Estimated by a model fitted to DFT

We ran ML-estimated r2SCAN+rVV10 on Ta₂AlC (0001) on top of Ta₂Si (101) and found that its work of separation W_sep is 4.78 J m⁻².
When Pd₃Sn (110) on top of Bi₂Al₄O₉ (010) is calculated with ML-estimated r2SCAN+rVV10 (remark: this method failed a lab check: work of separation), the work of separation W_sep is 1.02 J m⁻².
We ran ML-estimated r2SCAN+rVV10 on ZrRu (100) on top of RuO₂ (100) and found that its work of separation W_sep is 5.36 J m⁻².
We ran ML-estimated r2SCAN+rVV10 on Pb (110) on top of NbGa₃ (001) and found that its work of separation W_sep is 1.6 J m⁻².
When Pm-3m PdCu3(110) on I41/a BaMoO4(101) is calculated with ML-estimated r2SCAN+rVV10 (remark: this method failed a lab check: work of separation), the work of separation W_sep is 0.9 J m⁻².
We ran ML-estimated r2SCAN+rVV10 on WC (101̄0) on top of AlTi₄N₃ (0001) and found that its work of separation W_sep is 6.43 J m⁻².
When MoN (101̄1) on top of SrHg (110) is calculated with ML-estimated r2SCAN+rVV10, the work of separation W_sep is 2 J m⁻².
When HoTe (100) on top of MnAl (001) is calculated with ML-estimated r2SCAN+rVV10, the work of separation W_sep is 1.95 J m⁻².
When LiPb (011̄2) on top of Nb₅Te₄ (100) is calculated with ML-estimated r2SCAN+rVV10, the work of separation W_sep is 0.41 J m⁻².
When Cmcm Nb2B3(010) on I41md NbP(101) is calculated with ML-estimated r2SCAN+rVV10, the work of separation W_sep is 4.03 J m⁻².
We ran ML-estimated r2SCAN+rVV10 on Cu₃Au (100) on top of GaP (100) (remark: this method failed a lab check: work of separation) and found that its work of separation W_sep is 2.68 J m⁻².
When P21/m ZrTe3(001) on Pm-3n Nb3Sn(100) is calculated with ML-estimated r2SCAN+rVV10, the work of separation W_sep is 2.03 J m⁻².
We ran ML-estimated r2SCAN+rVV10 on Mg (101̄0) on top of NiSi (011) and found that its work of separation W_sep is 2.63 J m⁻².
When SrO (100) on top of TbAsO₄ (110) is calculated with ML-estimated r2SCAN+rVV10, the work of separation W_sep is 0.6 J m⁻².
When P63/mmc Ti3Al(10-10) on P4/nmm ZrSiSe(001) is calculated with ML-estimated r2SCAN+rVV10, the work of separation W_sep is 1.91 J m⁻².
We ran ML-estimated r2SCAN+rVV10 on TiB (001) on top of SrSn (111) and found that its work of separation W_sep is 2.28 J m⁻².
We ran ML-estimated r2SCAN+rVV10 on YNiBi (100) on top of MgO (100) and found that its work of separation W_sep is 0.8 J m⁻².
When SrMg (100) on top of NdSb (100) is calculated with ML-estimated r2SCAN+rVV10, the work of separation W_sep is 1.04 J m⁻².
When AlB2-type YSi₂ (112̄0) on top of LaH₂ (111) is calculated with ML-estimated r2SCAN+rVV10, the work of separation W_sep is 1.9 J m⁻².
When HgCdO₂ (111̄) on top of Ba₂ZnBi₂ (110) is calculated with ML-estimated r2SCAN+rVV10, the work of separation W_sep is 1.03 J m⁻².
We ran ML-estimated r2SCAN+rVV10 on I4/mcm Pt3Ge(112) on P4/mmm FePd(001) and found that its work of separation W_sep is 3.89 J m⁻².
When NdTe (100) on top of cubic La (111) is calculated with ML-estimated r2SCAN+rVV10, the work of separation W_sep is 1.31 J m⁻².
When B₆O (101̄1) on top of CaSe (100) is calculated with ML-estimated r2SCAN+rVV10, the work of separation W_sep is 1.5 J m⁻².
We ran ML-estimated r2SCAN+rVV10 on Pmn21 Te2SO7(010) on P4/nmm LaOBr(001) and found that its work of separation W_sep is 0.19 J m⁻².
When MgSe (100) on top of InAs (100) is calculated with ML-estimated r2SCAN+rVV10, the work of separation W_sep is 0.41 J m⁻².
When ScS (100) on top of Cu₂ZnGeTe₄ (001) is calculated with ML-estimated r2SCAN+rVV10 (remark: this method failed a lab check: work of separation), the work of separation W_sep is 1.12 J m⁻².
We ran ML-estimated r2SCAN+rVV10 on Ca₄As₂O (001) on top of cubic CdSe (110) and found that its work of separation W_sep is 0.55 J m⁻².
We ran ML-estimated r2SCAN+rVV10 on YZn (100) on top of Be (101̄0) and found that its work of separation W_sep is 3.37 J m⁻².
When Co₂B (110) on top of Pt (100) is calculated with ML-estimated r2SCAN+rVV10, the work of separation W_sep is 4.73 J m⁻².
When MoP (0001) on top of NbIr₃ (111) is calculated with ML-estimated r2SCAN+rVV10, the work of separation W_sep is 5.5 J m⁻².
We ran ML-estimated r2SCAN+rVV10 on Ni₃Sn₄ (001) on top of Ni₃Se₂ (011̄2) and found that its work of separation W_sep is 1.35 J m⁻².
We ran ML-estimated r2SCAN+rVV10 on PdCoO₂ (0001) on top of Bi₂O₃ (010) (remark: this method failed a lab check: work of separation) and found that its work of separation W_sep is 1.36 J m⁻².